Estimated by a model fitted to DFT

## monoclinic HfO2, Si substituting for O beside P on the Hf site
estimated HSE06 results
defect-pair binding energy for P_Hf(+1) + Si_O(+4) → P_Hf–Si_O(+5): 1.99 eV

## wurtzite ZnO, K at a site normally held by Zn paired with the N_O substitutional defect at nearest-neighbour distance
surrogate HSE06 results
remark: shallow levels aren't counted
thermodynamic +3/+2 level above the valence band: 0.47 eV

## β-Si3N4, Mn interstitial immediately neighbouring an empty Si lattice site
surrogate HSE06 results
binding energy of the pair in charge state -3: 4.36 eV

## wurtzite AlN (space group P63mc), As atom occupying a N site paired with a Sc atom occupying an Al site
estimated HSE06 results
remark: shallow levels aren't counted
transition level above valence band (+2/+1): 0.85 eV

## α-quartz SiO2, Ca at a site normally held by Si and an interstitial K atom on neighbouring sites
ML-estimated HSE06 results
reaction energy gain for Ca_Si(-2) + K_i(+1) → Ca_Si–K_i(-1): 2.68 eV

## sphalerite (ZnS), Hf on Zn's site next to Lu on Zn's site
ML-HSE06 results
remark: shallow levels aren't counted
+2/+1 level relative to the VBM: 2.04 eV

## C (space group Fd-3m), nearest-neighbour pair of a single N atom replacing C and a single Li interstitial
ML-estimated HSE06 results
fixed-charge binding energy for N_C(0) + Li_i(+1) → N_C–Li_i(+1): 1.38 eV

## SiC (space group P63mc), vacancy-mediated Ni diffusion, 4H, on Si's site, paired with a vacancy of Si, charge -2
ML-predicted HSE06 results
rate-limiting migration barrier: 3.35 eV

## diamond-cubic Ge (space group Fd-3m), extra F atom between lattice sites with the Fe interstitial as its nearest neighbour
surrogate HSE06 results
energy lowering upon pairing, F_i(-1) + Fe_i(+1) → F_i–Fe_i(0): 0.59 eV

## monoclinic ZrO2, complex of Ge substituting for Zr and W replacing a Zr atom
surrogate HSE06 results
remark: shallow levels aren't counted
-1/-2 ionization level above the VBM: 3.99 eV

## cubic BN, nearest-neighbour pair of Hf occupying one B site and interstitial Cl
estimated HSE06 results
remark: shallow levels aren't counted
E(0/-1) − E_VBM: 5.45 eV

## sinoite (Si2N2O), K replacing a Si atom paired with a F atom at an interstitial site
ML-HSE06 results
binding energy (positive if they attract) (Fermi level at the valence band's top): 1.54 eV

## theta-Al2O3, C_Al-Cl_O complex
estimated HSE06 results
remark: shallow levels aren't counted
energy of the -1/-2 transition above the valence band top: 5.94 eV

## wurtzite GaN, nearest-neighbour pair of the Sc-on-Ga substitution and substitutional As on the Ga site
surrogate HSE06 results
remark: shallow levels aren't counted
transition level above valence band (+2/0): 2.46 eV

## silicon, substitutional Ag on the Si sublattice paired with N at a Si site
ML-HSE06 results
binding energy (positive if they attract) (Fermi level at the conduction band's bottom): 1.75 eV

## zinc-blende GaP, interstitial Co atom, q = 0
ML-estimated r2SCAN results
long-range migration barrier: 0.46 eV

## zinc-blende CdTe, interstitial F next to interstitial N
ML-HSE06 results
fixed-charge binding energy for F_i(0) + N_i(+1) → F_i–N_i(+1): 0.84 eV

## bixbyite In2O3, Be atom at an interstitial site paired with a F_i interstitial
ML-predicted HSE06 results
binding energy when E_F lies at mid-gap: 1.24 eV

## hexagonal La2O3, C occupying one La site immediately neighbouring one Si atom in place of a host O atom
ML-predicted HSE06 results
complex binding energy for total charge +3: 3.23 eV

## rutile SnO2 (space group P42/mnm), S on O's site next to interstitial Mn
estimated HSE06 results
remark: shallow levels aren't counted
transition level for +3/+2 relative to the VBM: 1.32 eV

## Hf0.5Zr0.5O2 in hafnia's polar orthorhombic form, with Hf and Zr in alternate (001) planes, Fe substituting for Hf directly beside the O monovacancy
ML-HSE06 results
binding energy (positive if they attract) (Fe_Hf(-1) + v_O(+2) → Fe_Hf–v_O(+1)): 0.89 eV

## Nb (space group Im-3m), gallium migration by the vacancy mechanism, bcc, on Nb's site, paired with a vacancy of Nb
estimated r2SCAN results
activation energy for migration: 0.99 eV

## zinc-blende GaAs (space group F-43m), Sb_Ga-Cl_i complex
ML-estimated HSE06 results
fixed-charge binding energy for Sb_Ga(+2) + Cl_i(-1) → Sb_Ga–Cl_i(+1): 0.78 eV

## crystalline InGaZnO4, with Ga and Zn ordered in rows, nearest-neighbor pair of a N interstitial and Re substituting for Zn
estimated HSE06 results
remark: shallow levels aren't counted
transition level above valence band (+5/+4): 0.05 eV